Note: every value here is a machine-learned estimate of the named method's result; none was calculated or measured. Some random noise has been added.

ML-r²SCAN segregation energy per dopant atom for C at an interstitial site at the boundary between SiGe(100) and a film of YGe (CrB type) (remark: an idealized interface): -2.1 eV.
Note that the ML-HSE full dissociation energy (cost of separating the cluster into a vacancy and individual dopants, all neutral) for a vacant site bordered by one P and three As in substitutional positions in diamond cubic Si (Fd-3m) is 6.9 eV.
If you need the relaxed work of separation (cost per unit area of detaching the film, with the impurity on the more favourable face) for an interface holding Cl at a dose of 5.5e14 cm^-2 between Sn(100) and FeB-structured TiSi(210) (remark: this method has passed no lab check, and failed one on pairs that react), ML-r²SCAN+rVV10 gives about 0.4 J/m^2.
For Cd on Si's site next to interstitial Sc in zinc-blende SiGe (F-43m, an ordered alloy), we find the ML-HSE Eb (positive means attraction) for neutral pair from neutral constituents to be about 2.5 eV.
Next is a film of Ta(110) on Sr-terminated orthorhombic perovskite-structured SrHfO<sub>3</sub>(101) with 1.2e15 atoms/cm² of S at the interface (remark: not checked against measurements), where ML-r²SCAN puts the relaxed interfacial work of separation at 0.7 J/m^2.
As for a complex of one vacancy and two B and one Sb on adjoining lattice sites in diamond cubic Si (Fd-3m) (remark: all defects neutral), the total binding energy with ML-HSE comes out at 3.33 eV.
Within ML-HSE, the binding energy (positive if they attract) (between neutral defects) for F(Si)-Y(Ge) in zinc-blende Si0.5Ge0.5 (F-43m, atomically ordered alloy) comes to 3.8 eV.
The ML-HSE result for the sequential binding energy (energy with which the preformed neutral cluster holds one further neutral interstitial) of C at an interstitial site trapped by a vacancy with four As on neighbouring lattice sites in diamond-cubic Ge (Fd-3m) is 0.47 eV.
Estimated trapping energy (energy released when the neutral cluster binds one more neutral interstitial) for the defect in germanium made by adding an extra Zn atom between lattice sites to the B4V cluster (ML-HSE): 4.1 eV.
For the pair binding energy (neutral charge states, negative if unbound) for B on the W sublattice directly beside Pd at a site normally held by W in single-layer WS<sub>2</sub>, the ML-HSE value is 2.09 eV.
ML-r²SCAN puts the best-site segregation energy for interstitial Mn located at the Si(111)/Ir<sub>2</sub>Si boundary (remark: an idealized interface) at -1.44 eV.
Within the ML-r²SCAN approximation, the separation energy per unit area (after relaxation, impurity kept on the side that minimizes the energy) for the Pt(111)/ZrO<sub>2</sub>(210) (polar orthorhombic hafnia type) interface after the addition of Cl at an areal density of 3.4 nm^-2 (remark: not checked against measurements) takes the value 0.2 J/m^2.
In the ML-r²SCAN description of interstitial H sitting between the Hf film and the SiGe(100) surface (remark: an idealized interface), the segregation energy (best interface site versus semiconductor bulk, negative values favour pile-up) is -1.5 eV.
The ML-r²SCAN number for the dopant segregation energy (best interface site relative to the semiconductor interior, negative if the interface is preferred) of In substituting for Si at the Ti<sub>2</sub>Cu<sub>3</sub>/Si(100) interface (remark: an idealized interface) is -2.0 eV.
For the relaxed work of separation (impurity left on the energetically preferred surface) for an interface holding C at 1.67 monolayer coverage between Bi(0001) and rock salt-structured VC(001) (remark: this method has passed no lab check, and failed one on pairs that react), the ML-r²SCAN+rVV10 value is 0.32 J/m^2.
As for interstitial F located at the Ge(110)/YIn (relaxed from COD 1539397) boundary (remark: an idealized interface), the interfacial segregation energy (energy at the preferred interface site, taking the semiconductor interior as zero) with ML-r²SCAN comes out at -2.50 eV.
